Formula  Theory  Remark  Gate electrode EWF [eV]
amorphous hafnium oxide/CrSi₃ interface  ML-DFT (r2SCAN)  a learned potential made the glass; this method failed a lab check  3.8